At the ML-r2SCAN level, PtAu<sub>2</sub>Zn<sub>3</sub> (space group No. 123) shows a modulus of elasticity in shear of 31 GPa.
At the ML-r2SCAN level, La4Cu3Zn (space group Pmm2) shows a modulus of elasticity in shear of 10 GPa.